Estimates for ideal, clean interfaces

| Formula | Theory | Remark | Work of separation [J m-2] |
|---|---|---|---|
| orthorhombic Y₃Ge₅(010) deposited on monoclinic ScTaO₄(010) | surrogate r2SCAN+rVV10 | this method failed a lab check: work of separation | 1.26 |
| tetragonal KN₃(112) deposited on cubic ZnSe(100) | surrogate r2SCAN+rVV10 | - | 0.54 |
| orthorhombic V₂B₃(010) deposited on monoclinic CuAl(112̄) | surrogate r2SCAN+rVV10 | - | 3.85 |
| Pm-3m TbMg(110) on P6/mmm YB2(10-10) | surrogate r2SCAN+rVV10 | - | 3.08 |
| cubic YH₂(111) deposited on tetragonal IrO₂(100) | surrogate r2SCAN+rVV10 | - | 4.28 |
| cubic NdB₆(111) deposited on orthorhombic BaAg₂(011) | surrogate r2SCAN+rVV10 | - | 1.06 |
| tetragonal YSi₂(001) deposited on trigonal MgAl₂C₂(0001) | surrogate r2SCAN+rVV10 | this method failed a lab check: work of separation | 1.48 |
| hexagonal Zn(0001) deposited on cubic InTe(100) | surrogate r2SCAN+rVV10 | - | 0.74 |
| Y(0001)/anti-rutile-structured Ti₂N(111) | surrogate r2SCAN+rVV10 | this method has passed no lab check, and failed one on pairs that react | 2.53 |
| cubic ZnSe(111)A deposited on cubic Na₂Se(111) | surrogate r2SCAN+rVV10 | - | 0.52 |
| Fe(110)/trigonal boria-structured B₂O₃(011̄1) | surrogate r2SCAN+rVV10 | this method failed a lab check: a work of adhesion's change between two substrates | 0.79 |
| tetragonal Hf₃Si₂(111) deposited on cubic RuSi(110) | surrogate r2SCAN+rVV10 | this method failed a lab check: work of separation | 3.96 |
| cubic Ni₃Ge(110) deposited on cubic TiC(100) | surrogate r2SCAN+rVV10 | - | 3.39 |
| orthorhombic NbB(010) deposited on hexagonal Mg(0001) | surrogate r2SCAN+rVV10 | - | 2.78 |
| cubic YH₂(111) deposited on hexagonal Sr₃GaN₃(0001) | surrogate r2SCAN+rVV10 | this method failed a lab check: work of separation | 1.29 |
| cubic Nb₃Ge(100) deposited on rhombohedral HgIn(011̄2) | surrogate r2SCAN+rVV10 | - | 2.45 |
| tetragonal Nb₅Se₄(100) deposited on cubic BAs(110) | surrogate r2SCAN+rVV10 | this method failed a lab check: work of separation | 1.09 |
| Pa-3 PdAs2(100) on Pna21 BiInO3(100) | surrogate r2SCAN+rVV10 | this method failed a lab check: work of separation | 0.95 |
| cubic PaAs(100) deposited on cubic PdCu₃(100) | surrogate r2SCAN+rVV10 | - | 2.88 |
| Al(001) on N-ended Ti3AlN(111) (antiperovskite structure) | surrogate r2SCAN+rVV10 | this method has passed no lab check, and failed one on pairs that react | 2.4 |
| I-42d CuBSe2(110) on C2/c Al2Ge2O7(100) | surrogate r2SCAN+rVV10 | - | 0.51 |
| orthorhombic Pt₂Ge₃(001) deposited on orthorhombic BaPdS₂(010) | surrogate r2SCAN+rVV10 | this method failed a lab check: work of separation | 1.19 |
| cubic NbRh₃(110) deposited on cubic BAs(110) | surrogate r2SCAN+rVV10 | this method failed a lab check: work of separation | 3.43 |
| tetragonal TaTe₄(100) deposited on cubic Ca₃SnO(110) | surrogate r2SCAN+rVV10 | this method failed a lab check: work of separation | 1.1 |